Estimated by a model fitted to DFT

When the monoclinic TaSb2(10-1)/orthorhombic KAuO2(001) interface is calculated with estimated r²SCAN+rVV10 (remark: this method failed a lab check: work of separation), the ideal work of separation (W_sep) is 0.4 J/m2. We ran estimated r²SCAN+rVV10 on the cubic Fe(111)/TaN(10-10) (P-62m) interface and found that its ideal work of separation (W_sep) is 3.9 J/m2. We ran estimated r²SCAN+rVV10 on the A15 Nb3Te(110)/chalcopyrite ZnSnSb2(110) interface (remark: this method failed a lab check: work of separation) and found that its ideal work of separation (W_sep) is 3.1 J/m2. When the hexagonal Pd2Si(10-10)/orthorhombic Ni3B(001) interface is calculated with estimated r²SCAN+rVV10, the ideal work of separation (W_sep) is 3.8 J/m2. We ran estimated r²SCAN+rVV10 on the bcc Mo(110)/bcc Nb(100) interface and found that its ideal work of separation (W_sep) is 4.6 J/m2. We ran estimated r²SCAN+rVV10 on the orthorhombic Zr3AlN(001)/rocksaline MgMoN2(0001) interface (remark: this method failed a lab check: work of separation) and found that its ideal work of separation (W_sep) is 1.8 J/m2. We ran estimated r²SCAN+rVV10 on the tetragonal Ir3Si(110)/hexagonal Ni3N(0001) interface and found that its ideal work of separation (W_sep) is 4.9 J/m2. We ran estimated r²SCAN+rVV10 on the perovskite YScO3(100)/orthorhombic MoO3(100) interface and found that its ideal work of separation (W_sep) is 0.6 J/m2.